Values estimated by a neural network for real and hypothetical materials.

Sr2Ca3F10 (R-3m), La on Sr's site by ML-r²SCAN with HSE06 band edges (remark: further charges may be stable) → transition level above valence band (+1/0) 8.08 eV
GaLu5S9 (P-1, no. 2), Mn_Ga center by ML-r²SCAN with HSE06 band edges (remark: further charges may be stable) → transition level above valence band (+1/0) 0.52 eV